Output of a DFT surrogate for materials that may not exist (not first-principles results).

[ML-r2SCAN+rVV10] Ge6AsP5 (P3m1): bulk modulus = 37.7 GPa
[ML-r²SCAN] Ta2Ti2Sr3KO12 (P4/mmm): predicted band gap = 0.00 eV
[ML-r²SCAN] Al2Ba2SiO7 (P-421m): mean electron effective mass = 0.46 m_e
[ML-r²SCAN] Ag2InSr2As (Ibam): plasma frequency = 3.13 eV
[ML-r2SCAN+rVV10] C8H12At2N5ORe (P-1): formation energy = -0.10 eV/atom
[ML-r²SCAN] CaLiSb (Pnma): mean lattice thermal conductivity with one isotope of each element at 300 K by the Boltzmann equation in r2SCAN = 4.1 W/(m K)
[ML-r2SCAN+rVV10] KAgTe (I4/m), neutral Ag vacancy, Ag-rich: formation energy = 0.39 eV
[ML-r2SCAN+rVV10] ordered Na0.8Li0.2F (I4/m): mean electron effective mass = 0.58 m_e
[an ML model of a learned potential] a-Y0.74Ga0.26O0.96N0.36: density = 4.88 g/cm³
[ML-r²SCAN] LiInN (P63/mmc), Li and N on each other's sites, charge: 0: energy to exchange two nearby atoms = 3.21 eV
[ML-r²SCAN] CoYF6 (Fm-3m): shear modulus = 42.3 GPa
[ML-r²SCAN] a-Ga2O3–La2O3 (93 mol% Ga2O3, 7 mol% La2O3) (remark: a learned potential made the glass): predicted gap with tail states = 3.23 eV
[ML-r²SCAN] stack with a mixed oxide of protactinium (75%) and indium (25%) between amorphous SiO2 and amorphous HfO2 (remark: a learned potential made the glass; this method failed a lab check; the HfO2 is largely crystalline): threshold shift = -0.175 V
[ML-r²SCAN] Au4Pd5In4 (I4/m): plasma frequency = 5.52 eV
[ML-rev-vdW-DF2] SrCu2InS4 (I-42m), (001) surface: work function = 5.44 eV
[ML-r²SCAN] AlCdZnPN4 (I-4): electronic permittivity by r2SCAN = 5.15
[ML-HSE06+SOC] In0.75Ga0.25As0.3125P0.6875/In0.1875Al0.8125As0.6875Sb0.3125 (substrate: Zn0.8125Mg0.1875Te(001)) (remark: this method failed a lab check): electron barrier from the first layer into the second = 0.79 eV
[ML-r²SCAN] BiLuWO6 (P-31c), (0001) surface: surface energy = 0.45 J/m2
[ML-r²SCAN] Sn4Cu4Tb3 (I-42m), neutral missing Cu atom, Cu-rich chemical potentials: formation energy = 0.77 eV
[ML-r²SCAN] TiAlAcSrO6 (P21/m), (111) surface: ionization energy = 6.01 eV
[ML-r2SCAN+rVV10] AgGaP2S6 (P21), (111) surface: surface energy = 0.31 J/m2
[an ML model of a learned potential] a-Si0.57Mg0.43O1.03N0.36: density = 2.73 g/cm³
[ML-r2SCAN+U] Cr2Sr3O6 (I4/mmm) (remark: without LO-TO splitting): highest zone-center phonon frequency = 643 cm-1
[ML-HSE] Mg13Se7S6 (R-3): predicted band gap = 3.28 eV
[ML-HSE06+SOC] GaAs1−xSbx (x = 0.625)/InxGa1−xP (x = 0.9375) (substrate: In0.5Al0.5As(110)) (remark: this method failed a lab check): hole barrier from the first layer into the second = 0.95 eV
[ML-r2SCAN+rVV10] CdMg2S3 (Pnnm): bulk modulus = 57 GPa
[ML-HSE] AlMnSr2Se5 (P1), P substitutional on Se (remark: further charges may be stable): transition level above valence band (0/-1) = 0.73 eV
[ML-r²SCAN] Pt2As2C (P-3m1): predicted band gap = 0.00 eV
[ML-r²SCAN] Bi11Zn12MnN3O6F39 (C2): hole mass = 15.5 m_e
[ML-r2SCAN+rVV10] ScNa6K3Cs2Cl14 (R-3m): bulk modulus = 22.0 GPa
[ML-r2SCAN+rVV10] AlRbCs2As2 (Ibam): predicted band gap = 1.12 eV
[an ML model of a dielectric-dependent hybrid+SOC] CaZrxGe1−xO3 (x = 0.5)/BaxSr1−xTiO3 (x = 0.5) (substrate: La0.5Y0.5Ga0.5Sc0.5O3(001)) (remark: this method failed a lab check): electron barrier from the first layer into the second = -2.48 eV